Predictions of a model fitted to DFT for materials that may not exist (not first-principles results)

ML-r²SCAN+rVV10 with HSE06 band edges run on GdScO₃(001) on top of CaSe(100) (remark: 4f levels left out) finished: valence band offset of the film with respect to the substrate = -1.58 eV
ML-r²SCAN run on C₂NpTa₂(0001) surface [R-3m] finished: WF = 3.35 eV